Learned estimates of DFT results for materials that may not exist (not first-principles results):

Y2Pd5Pt5 (Pmmm)
functional: ML-r2SCAN
average imaginary part of the interband relative permittivity (800–2500 nm): 45.0

CrP (P-6m2)
functional: ML-r2SCAN
average imaginary part of the interband relative permittivity (800–2500 nm): 11.1

NbMn (Pm-3m)
functional: ML-r2SCAN
average imaginary part of the interband relative permittivity (800–2500 nm): 16.5

Rh8CuAl2 (C2/m)
functional: ML-r2SCAN
average imaginary part of the interband relative permittivity (800–2500 nm): 82.5

SrNiAgGa (R3m)
functional: ML-r2SCAN
average imaginary part of the interband relative permittivity (800–2500 nm): 13.5

Hf4Ga2CSb (P-3m1)
functional: ML-r2SCAN
average imaginary part of the interband relative permittivity (800–2500 nm): 33.1

Ta2Mn9VSe12 (Pmm2)
functional: ML-r2SCAN+rVV10
average imaginary part of the interband relative permittivity (800–2500 nm): 2.4

Pd5TlLa (P4/mmm)
functional: ML-r2SCAN
average imaginary part of the interband relative permittivity (800–2500 nm): 22.1

BaCaAs (C2/m)
functional: ML-r2SCAN+rVV10
average imaginary part of the interband relative permittivity (800–2500 nm): 1.7

Ba2Fe6ZnSn (C2/m)
functional: ML-r2SCAN
average imaginary part of the interband relative permittivity (800–2500 nm): 33.5

LaNi2Zn10 (R-3)
functional: ML-r2SCAN
average imaginary part of the interband relative permittivity (800–2500 nm): 51.4

InPt7Zn5 (Imm2)
functional: ML-r2SCAN
average imaginary part of the interband relative permittivity (800–2500 nm): 40.7

La2NiRuSi2 (P-4m2)
functional: ML-r2SCAN+rVV10
average imaginary part of the interband relative permittivity (800–2500 nm): 29.5

Mg9PtAu8Sn9 (I-4m2)
functional: ML-r2SCAN
average imaginary part of the interband relative permittivity (800–2500 nm): 30.7

Zr2Zn7GaPd5 (R-3m)
functional: ML-r2SCAN
average imaginary part of the interband relative permittivity (800–2500 nm): 44.2

YRuInP (P4/nmm)
functional: ML-r2SCAN+rVV10
average imaginary part of the interband relative permittivity (800–2500 nm): 25.8

SrCa3Cd4Cu4Pt8 (I-4m2)
functional: ML-r2SCAN
average imaginary part of the interband relative permittivity (800–2500 nm): 37.9

Hf8In2Fe3N3 (P-3m1)
functional: ML-r2SCAN
average imaginary part of the interband relative permittivity (800–2500 nm): 34.6

Hf2ZrTi3S6 (C2/m)
functional: ML-r2SCAN
average imaginary part of the interband relative permittivity (800–2500 nm): 39.5

Ru3Co4Al (I4/mmm)
functional: ML-r2SCAN
average imaginary part of the interband relative permittivity (800–2500 nm): 66.8

FeNbMoIr (F-43m)
functional: ML-r2SCAN
average imaginary part of the interband relative permittivity (800–2500 nm): 55.2

La4AgGa2 (R-3m)
functional: ML-r2SCAN
average imaginary part of the interband relative permittivity (800–2500 nm): 35.5

Rb3Ag2Br7 (I4/mmm)
functional: ML-r2SCAN+rVV10
average imaginary part of the interband relative permittivity (800–2500 nm): 7.9

Ga2Rh3Au3 (R32)
functional: ML-r2SCAN
average imaginary part of the interband relative permittivity (800–2500 nm): 40.4

La2Cu4AuSi3 (P-4m2)
functional: ML-r2SCAN
average imaginary part of the interband relative permittivity (800–2500 nm): 32.7

TaNi4Ga3 (I4/mcm)
functional: ML-r2SCAN
average imaginary part of the interband relative permittivity (800–2500 nm): 32.7

HfNi7AgP7 (R-3m)
functional: ML-r2SCAN
average imaginary part of the interband relative permittivity (800–2500 nm): 31.3

NbV2Co8Re (Pm)
functional: ML-r2SCAN
average imaginary part of the interband relative permittivity (800–2500 nm): 56.1

Ta10As3Se2 (Cmme)
functional: ML-r2SCAN+rVV10
average imaginary part of the interband relative permittivity (800–2500 nm): 40.8

Co2Ir3 (R-3m)
functional: ML-r2SCAN
average imaginary part of the interband relative permittivity (800–2500 nm): 85.0

ordered Li2ZnGe0.5Si0.5 (Amm2)
functional: ML-r2SCAN
average imaginary part of the interband relative permittivity (800–2500 nm): 2.3

KMg2SbP (P4/nmm)
functional: ML-r2SCAN
average imaginary part of the interband relative permittivity (800–2500 nm): 3.2